Approximate values from a learned model for real and hypothetical materials

With ML-r2SCAN, we obtain for ZnSn<sub>2</sub> [I4<sub>1</sub>/amd] a resistivity at 300 K of 17.8 μΩ cm.
With ML-HSE06, we obtain for Ti<sub>2</sub>FePtGe<sub>2</sub> [I-42d] a predicted band gap of 1.50 eV.
With ML-HSE06 + SOC, we obtain for Al0.0625Ga0.9375As0.375P0.625/AlAs0.3125P0.6875 on Ge(110) (remark: this method failed a lab check) a hole barrier from the first layer into the second of 0.57 eV.
Calculations on a Ga self-interstitial (Ga<sub>i</sub>) in defect chalcopyrite manganese gallium selenide with ML-HSE06 (remark: further charges may be stable) yield a transition level above valence band (+1/0) of 2.53 eV.
Calculations on Na<sub>3</sub>SrFe<sub>4</sub>Bi<sub>3</sub>O<sub>13</sub> [Pbam] with ML-r2SCAN yield a mean linear thermal expansion at 300 K of 11.0 ppm/K.
Calculations on BiOBr monolayer in contact with VTe<sub>2</sub> with ML-r2SCAN+rVV10 with HSE06 band edges (remark: this method failed a lab check) yield an electron barrier of -0.01 eV.
With ML-r2SCAN with hybrid band edges, we obtain for an a-La<sub>0.6</sub>Mg<sub>0.4</sub>O<sub>0.79</sub>N<sub>0.34</sub> gate dielectric on WS<sub>2</sub> monolayer (remark: a learned potential made the glass; this method failed a lab check) an electron barrier of 2.17 eV.
With ML-r2SCAN, we obtain for BaPdAl<sub>4</sub> [Pbca] a plasma frequency of 3.08 eV.
Calculations on a film of Sm<sub>2</sub>O<sub>2</sub>Te(101) on Ge(100), coincidence cell 2 with ML-r2SCAN+rVV10 (remark: this method failed a lab check) yield a work of separation of 0.92 J/m².
With ML-r2SCAN, we obtain for Sc<sub>3</sub>InPbS<sub>7</sub> [I-4] a predicted band gap of 1.88 eV.
With ML-r2SCAN, we obtain for the (100) face of LiMgAl<sub>3</sub>H<sub>12</sub> (lithium magnesium alanate) [P2<sub>1</sub>/c] an ionization potential of 7.26 eV.
With ML-HSE06, we obtain for YAgSeS (10-14) [R-3m] (from the bulk band edges) an ionization potential of 5.78 eV.
Calculations on amorphous Ga<sub>19</sub>As<sub>9</sub>S<sub>72</sub> (at.%) with ML-r2SCAN+D3 (remark: a learned potential made the glass) yield a predicted gap without tail states of 1.70 eV.
With an ML model of a learned potential, we obtain for amorphous Ge17Sb6As46S31 a density of 3.97 g/cm³.
Calculations on KLi<sub>2</sub>NiO<sub>2</sub> [I4/mmm] with ML-r2SCAN yield a hole mass of 9.5 m_e.
With ML-r2SCAN, we obtain for TaNb<sub>2</sub>Rh [P4mm] a plasma frequency of 4.83 eV.
With ML-r2SCAN+rVV10, we obtain for a Ce(111) coating on W5Si3-type W<sub>5</sub>Si<sub>3</sub>(101) (remark: this method failed a lab check) a work of separation of 3.62 J/m².
With ML-r2SCAN+rVV10, we obtain for Sb<sub>2</sub>Te<sub>3</sub> monolayer in contact with Y(0001) a unrelaxed work of separation of 3.94 J/m².
With ML-HSE06, we obtain for Ca<sub>2</sub>Ti<sub>3</sub>N<sub>8</sub> (31-1) [C2/m] (from the bulk band edges) an ionization potential of 4.74 eV.
Calculations on RaHfSe<sub>3</sub> [C2/m] with ML-r2SCAN+rVV10 yield a bulk modulus of 46.6 GPa.
Calculations on Co substituting for As (Co<sub>As</sub>) in ordered CdGe<sub>0.5</sub>Si<sub>0.5</sub>As<sub>2</sub> [I-4] with ML-DD-RSH-CAM (remark: further charges may be stable) yield a transition level above valence band (0/-1) of 0.36 eV.
Calculations on Ba<sub>3</sub>AgCr<sub>4</sub>(PO<sub>4</sub>)<sub>8</sub> [P1] with ML-HSE06 yield a predicted band gap of 1.02 eV.
Calculations on an a-Sb<sub>2</sub>O<sub>5</sub> gate dielectric on GaN with ML-r2SCAN with hybrid band edges (remark: a learned potential made the glass; this method failed a lab check) yield an electron barrier of -0.52 eV.
Calculations on the (01-12) surface of Be2CoHgTe4 [P-3m1] (from the bulk band edges) with ML-r2SCAN+rVV10 yield an ionization potential of 4.94 eV.
With ML-r2SCAN+rVV10, we obtain for amorphous Te53Nb36Zr11 oxide (remark: a learned potential made the glass) a Young's modulus of 59 GPa.
Calculations on HfTh<sub>3</sub>Zr<sub>2</sub>O<sub>12</sub> [Pna2<sub>1</sub>] with ML-r2SCAN yield a mean electron mass of 4.8 electron masses.
Calculations on LiCuBe<sub>6</sub>Al [P3m1] with ML-r2SCAN yield a bulk modulus of 113 GPa.
Calculations on Sn substituting for Te (Sn<sub>Te</sub>) in BaGeTeO<sub>6</sub> [P312] with ML-r2SCAN with HSE06 band edges (remark: further charges may be stable) yield a transition level above valence band (0/-1) of 1.83 eV.
With ML-r2SCAN, we obtain for Sr<sub>6</sub>Pd<sub>2</sub>Zn [P-31m] a bulk modulus of 21.1 GPa.
Calculations on LiMgCl<sub>3</sub> (100) [C2/m] with ML-r2SCAN+D4 yield an ionization potential of 8.04 eV.
Calculations on CsIn3F10 [Pmma] with ML-r2SCAN (remark: without LO-TO splitting) yield a top optical phonon of 589 cm⁻¹.
With ML-r2SCAN, we obtain for Ti4Ge3Si [P21/m] a resistivity at 300 K of 30.5 μΩ cm.